ML-r2SCAN+rVV10 predicts that K3Na2PuO6 [C2/m] has a K0 of 57 GPa.

ML-DFT (r2SCAN) gives CuMo₄ [Cmmm] a K0 of 246 GPa.

ML-DFT (r2SCAN) predicts that Ti₂Mn₃CrSn₆O₁₂ [P3̄m1] has a K0 of 98 GPa.

ML-r2SCAN+rVV10 gives LiMg₈Cd₁₆Be₇Se₃₂ [C2] a K0 of 56 GPa.